# Values estimated by a neural network for real and hypothetical materials

Within an ML model of the study of adsorption in HSE06 (starting from r2SCAN's structures), the (001) facet of TmMoO<sub>4</sub>I in No. 12 is found to have a ΔE<sub>ads</sub>(CO) at the HSE06 level of -0.38 eV.